Approximate values from a learned model (not simulated directly)

Within ML-r2SCAN+rVV10 and r2SCAN, orthorhombic B2Te3 (space group Imm2, #44) is found to have a max. shear d coefficient of 7 pC/N. Within ML-HSE, rhombohedral SrPbNb4O12 (space group R-3m, #166) is found to have an estimated band gap including spin-orbit coupling of 3.3 eV.